KNbO$_{3}$/LaAl$_{x}$Lu$_{1-x}$O$_{3}$ (x = 0.5) heterostructure on a (001) BaSn$_{0.75}$Ge$_{0.25}$O$_{3}$ substrate / an ML model of a dielectric-dependent hybrid with spin–orbit coupling (remark: this method failed a lab check) / conduction band lineup (second layer measured from the first layer) 3.64 eV
Ba$_{2}$In$_{2}$O$_{5}$ (100) (Ima2) covered by Cs (100) (Im-3m) / ML-r2SCAN+rVV10 with HSE06 band edges (remark: this method failed a lab check) / E$_{c}$ − E$_{F}$ at the interface 0.23 eV
Zn5Al2O8 in I-4m2 / ML-r2SCAN / predicted E$_{gap}$ 2.20 eV
Nb3LaN in Cmcm, (130) surface / ML-RPBE / S adsorption energy (RPBE) -3.32 eV
YSc$_{6}$Hf$_{2}$ in No. 136 / ML-r2SCAN / modulus of rigidity 35.3 GPa
In$_{2}$O$_{3}$ (100) (Ia-3) covered by W$_{2}$B (001) (I4/mcm) / ML-r2SCAN+rVV10 (remark: this method failed a lab check) / separation work 3.05 J/m^2
UPt$_{6}$Ga in No. 123 / ML-r2SCAN / modulus of rigidity 59 GPa
amorphous Ga$_{0.8}$Nb$_{0.2}$O$_{1.7}$/Si / ML-r2SCAN with hybrid band edges (remark: a learned potential made the glass; this method failed a lab check) / conduction band lineup (insulator measured from the semiconductor) 0.13 eV
bilayer LiI(H2O)2 / ML-r2SCAN+rVV10 (remark: this method failed a lab check) / interfacial work of separation 0.346 J/m^2
Ti$_{2}$CuTe in No. 194, (0001) face / an ML model of the study of adsorption in HSE06 (starting from r2SCAN's structures) / adsorption energy E$_{ads}$ of H at the HSE06 level -1.13 eV
Ca2TiSnSi2O10 in P-1, Li on Ca's site / ML-DD-RSH-CAM (remark: further charges may be stable) / trap level E$_{t}$ − E$_{v}$ (1+/0) 1.53 eV
La$_{2}$Au in No. 140 / ML-r2SCAN+rVV10 / predicted E$_{gap}$ 0.00 eV
In$_{4}$Ga$_{8}$Te$_{9}$ in No. 38 / ML-r2SCAN+rVV10 (remark: without LO-TO splitting) / highest optical phonon frequency at Γ 240 cm^-1
GdBiO3 in P4122, Bi and Gd on each other's sites, charge: 0 / ML-r2SCAN / formation energy of a close antisite pair 0.74 eV
Y3Li3ZrSe8 in P-31m / ML-r2SCAN+rVV10 / m$_{e}$* 0.68 mₑ
Cs$_{2}$Sb in No. 62 / ML-r2SCAN / modulus of rigidity 5.6 GPa
CrYAs$_{2}$ in No. 186, (10-10) face / ML-r2SCAN / work function φ 4.42 eV
AgV$_{2}$(PO$_{4}$)$_{3}$ in No. 167 / ML-r2SCAN+U (remark: without LO-TO splitting) / highest optical phonon frequency at Γ 1199 cm^-1
Ca$_{2}$MnAlO$_{6}$ in No. 14 / ML-r2SCAN+U / modulus of rigidity 97 GPa
K$_{2}$Cu$_{2}$ThSe$_{4}$ in No. 63 / ML-r2SCAN and r2SCAN+rVV10 / ε$_{s}$ 11.3
Ba$_{3}$La$_{2}$Sb$_{4}$ in No. 2, interchange of one La atom and one Ba atom, charge: 0 / ML-r2SCAN+rVV10 / formation energy of a close antisite pair 0.08 eV
CsCoGdSe3 in Cmcm / ML-r2SCAN+rVV10 / m$_{e}$* 4.0 mₑ
PbSn$_{x}$Ti$_{1-x}$O$_{3}$ (x = 0.5)/LaAl$_{x}$Y$_{1-x}$O$_{3}$ (x = 0.75) heterostructure on a (001) LaSc$_{0.25}$In$_{0.75}$O$_{3}$ substrate / an ML model of a dielectric-dependent hybrid with spin–orbit coupling (remark: this method failed a lab check) / valence band lineup (first layer measured from the second layer) 0.63 eV
film of RuAl on InAlP$_{2}$ (001) / ML-r2SCAN with HSE06 band edges (remark: this method failed a lab check) / E$_{c}$ − E$_{F}$ at the interface 1.16 eV
P$_{18}$H$_{8}$Be$_{2}$N$_{4}$S$_{4}$ in No. 2 / ML-r2SCAN+rVV10 / effective mass of a hole (m*$_{h}$) 2.45 mₑ
Ra$_{6}$CaZr(BO$_{3}$)$_{6}$ in No. 148, (11-20) face, from the bulk band edges / ML-HSE06 / VBM depth below vacuum 4.59 eV
Cu$_{4}$(PO$_{4}$)$_{3}$ in No. 2, vacancy on the oxygen sublattice / ML-HSE06 (remark: further charges may be stable) / trap level E$_{t}$ − E$_{v}$ (1+/0) 0.84 eV
MnRuRhGa in F-43m / ML-r2SCAN / E$_{f}$ -0.48 eV per atom
LiPuO$_{2}$(AsO$_{4}$) in No. 2 / ML-r2SCAN / effective mass of a hole (m*$_{h}$) 11.9 mₑ
trisilicon tetranitride (Si$_{3}$N$_{4}$) in No. 159, aluminum substituting for silicon / an ML model of the study of a defect (r2SCAN, against HSE06's band edges) (remark: further charges may be stable) / defect formation energy for a midgap Fermi level, minimized over the allowed atomic chemical potentials -0.07 eV
single-layer PtTe$_{2}$/ZrTe$_{2}$ / ML-r2SCAN+rVV10 / unrelaxed work of separation W$_{sep}$ 0.26 J/m^2
Ba$_{3}$Cu$_{2}$Ge$_{4}$ in No. 12 / ML-r2SCAN / K$_{0}$ 50.3 GPa